Estimates from a network trained on simulations for known or invented materials (not calculations).

Bi2AsS2 [#12], antimony-on-sulfur substitution (Sb(S)), growth conditions giving the lowest defect formation energy / ML-r2SCAN+rVV10 with HSE06 band edges (remark: further charges may be stable) / formation energy with Fermi level in mid gap 0.8 eV
Ti2F2Au [Cmcm], (001) surface / ML-r²SCAN / work function 4.0 eV
Ca4Al2Si2O11 [#5], fluorine-on-oxygen substitution (F(O)) / ML-HSE (remark: further charges may be stable) / transition level above valence band (+1/0) 6.1 eV
Dion–Jacobson RbPrNb2O7 [#74] / an ML model of an optimally tuned hybrid with spin-orbit coupling (remark: 4f levels left out) / estimated band gap 4.2 eV
Y6IrS4 [#63] / ML-r²SCAN / energy of formation -1.9 eV per atom
interface of β-AlGaO3 with β-Al0.25In0.25Ga1.5O3, coherently strained to (−201)-oriented β-In0.25Ga1.75O3 / an ML model of a dielectric-dependent hybrid+SOC (remark: this method failed a lab check) / hole barrier from the first layer into the second -0.2 eV
Zr2V3NiP3 [#62], nickel–vanadium anti-site defect pair, charge: 0 / ML-r²SCAN / energy to exchange two nearby atoms 1.7 eV
ordered La2Ge0.125Si2.875O9 [#8] / ML-r²SCAN / energy of formation -3.3 eV per atom
Pb2IF3 [C2221] / ML-HSE / electronic permittivity 4.3
Ra2GdPaO6 [#225] / ML-r²SCAN / mean lattice thermal conductivity with one isotope of each element at 300 K by the Boltzmann equation in r2SCAN 3.1 W/(m K)
a-As31Al9Te60 / an ML model of a learned potential / density 5.3 g/cm³
interface of La0.5Y0.5AlO3 with PbTi0.25Ge0.75O3, coherently strained to (001)-oriented Ba0.5Pb0.5TiO3 / an ML model of a dielectric-dependent hybrid+SOC (remark: this method failed a lab check) / hole barrier from the first layer into the second -1.0 eV
fcc gold, dilute-limit Mg incorporation / ML-r²SCAN / heat of solution from its element -1.6 eV
a-Sb36Ag2Se62 / ML-r²SCAN (remark: a learned potential made the glass) / static dielectric constant 28
a-Si0.42Y0.4La0.18O1.041N0.446 / ML-r²SCAN (remark: a learned potential made the glass) / formation energy -2.8 eV/atom
Rb2Cu2VTe4 [#21] / ML-r2SCAN+rVV10 / estimated band gap 0.0 eV